{"compound": "InP–In0.5Al0.5As heterointerface grown on AlAs0.5Sb0.5(001)", "method": "ML-HSE06 + SOC", "remark": "this method failed a lab check", "conduction band offset Ec(In0.5Al0.5As) − Ec(InP) [eV]": 0.21}